Crystal & Space group & System & Functional & Remark & Result \\
\hline
orthorhombic Be4 Mn1 Zr1 & #55 & (110) facet & ML-r2SCAN+rVV10 & - & work function Φ 4.22 eV \\
BaSn0.5Ti0.5O3/YInO3 (substrate: KTaO3(001)) & - & - & an ML model of a dielectric-dependent hybrid with spin–orbit coupling & this method failed a lab check & barrier height for holes going from the first layer to the second layer -0.35 eV \\
BiLa/a-HfO2 stack & - & - & ML-r²SCAN & a learned potential made the glass; this method failed a lab check & effective work function 3.34 eV \\
orthorhombic Co2 Li3 Mn1 Si6 & #26 & - & ML-r²SCAN & - & modulus of rigidity (G) 81 GPa \\
hexagonal Al3 C1 Hf5 & #193 & - & ML-r²SCAN & - & free-carrier plasma frequency 3.05 eV \\
ScB3 & P6/mmm & (21-31) surface & ML-r²SCAN & - & work function Φ 3.67 eV \\
GaAs/GaSb on InAs(001) & - & - & ML-HSE06 with spin–orbit coupling & this method failed a lab check & barrier height for holes going from the first layer to the second layer -0.27 eV \\
amorphous Ge37Sn18S45 & - & - & ML-r²SCAN & a learned potential made the glass & static dielectric constant ε_0 26.4 \\
film of BaZnF4(010) on Sc2Se3(001) & - & - & ML-r2SCAN+rVV10 & this method failed a lab check & work of separation (WoS) 0.73 J m⁻² \\
Sn in hcp Co at 400 K & - & - & ML-r²SCAN & - & free energy of grain boundary segregation -0.58 eV \\
Pbam Ca2SnO4(010) on Pm-3m SrTiO3(110), fit 3 & - & - & ML-r2SCAN+rVV10 with HSE06 band edges & - & barrier height for holes going from the film to the substrate -0.49 eV \\
BaO(100)/Au2O3(110) interface & - & - & ML-r2SCAN+rVV10 with HSE06 band edges & - & barrier height for holes going from the film to the substrate 0.35 eV \\
monoclinic Hf1 O7 Pb1 Si2 & #5 & - & ML-r²SCAN & - & effective mass of electrons 1.15 mₑ \\
cubic Ir1 V1 & #221 & paired Ir-on-V and V-on-Ir antisites, charge: 0 & ML-r²SCAN & - & total energy change on exchanging the positions of two nearby atoms 1.37 eV \\
hexagonal Ca1 Co2 Cu3 & #191 & (11-21) facet & ML-r²SCAN & - & work function Φ 3.80 eV \\
melt-quenched amorphous Ta21.3Si8.9Al4.1O42.7N23 & - & - & ML-r²SCAN & a learned potential made the glass & formation energy per atom (ΔE_f) -2.19 eV/atom \\
tetragonal Al2 F2 O6 Sb2 Sn1 & #141 & O antisite on the F site & ML-HSE & further charges may be stable & (0/-) thermodynamic transition level above the valence band edge 0.84 eV \\
amorphous As50Si11Se13Ca26 & - & - & ML-r2SCAN+rVV10 & a learned potential made the glass & density ρ 3.91 g cm⁻³ \\
amorphous SiO2/HfO2 interface modified by an oxide layer of 75 at.% Lu and 25 at.% Eu on a cation basis & - & - & ML-r²SCAN & a learned potential made the glass; this method failed a lab check; the HfO2 is largely crystalline & ΔV_th -0.302 V \\
a-Pr0.5B0.5O1.09N0.27/monolayer MoS2 interface & - & - & ML-r2SCAN with hybrid band edges & a learned potential made the glass; this method failed a lab check; 4f levels left out & CBO (barrier for electrons) 3.25 eV \\
monoclinic Br3 Cl2 Mo2 Se1 & #14 & temperature: 300 & ML-r²SCAN & - & average LTC at 300 K excluding isotope scattering, from r2SCAN Boltzmann transport calculations 2.04 W/(m·K) \\
In0.0625Al0.9375As0.875Sb0.125/InAlAs (18.75% In) (substrate: InP(110)) & - & - & ML-HSE06 with spin–orbit coupling & this method failed a lab check & barrier height for holes going from the first layer to the second layer 0.11 eV \\
film of tetragonal GeO2(100) on ZnF2(110) & - & - & ML-r2SCAN+rVV10 & this method failed a lab check & work of separation (WoS) 1.25 J m⁻² \\
tetragonal Ni6 Sb4 Sr1 & #139 & - & ML-r²SCAN & - & E_f -0.28 eV/atom \\
CaSnO3/Ba0.5Pb0.5Hf0.75Sn0.25O3 (substrate: LaAl0.25Sc0.75O3(001)) & - & - & an ML model of a dielectric-dependent hybrid with spin–orbit coupling & this method failed a lab check & barrier height for holes going from the first layer to the second layer -1.09 eV \\
melt-quenched amorphous Hf30.4Al2.4Si1O66.3 & - & - & ML-r2SCAN+rVV10 & a learned potential made the glass & formation energy per atom (E_form) -3.68 eV/atom \\
hexagonal B1 Ba1 F1 O3 Zn1 & #174 & - & ML-r²SCAN & - & modulus of rigidity (G) 32.7 GPa \\
orthorhombic Au5 Ba2 Zn3 & #72 & - & ML-r²SCAN & - & E_f -0.55 eV/atom \\
monoclinic Be1 Cd1 S4 Te1 & #12 & - & ML-r2SCAN+rVV10 & - & E_f -0.48 eV/atom \\
trigonal Fe1 Lu1 Si1 & #164 & - & ML-GGA-PBEsol & - & modulus of rigidity (G) 61 GPa \\
orthorhombic Al1 Bi1 O3 & #54 & - & ML-r²SCAN & without LO-TO splitting & highest-frequency Γ mode without LO–TO splitting 842 cm^-1 \\
orthorhombic Ga4 S7 Sr1 & #31 & - & ML-r2SCAN+rVV10 & - & effective mass of electrons 0.49 mₑ \\